# A fitted model's guesses

Within ML-DFT-r2SCAN, TiAl4TcNi3W2 (P4_2/mmc) is found to have a Drude plasma frequency of 3.0 eV.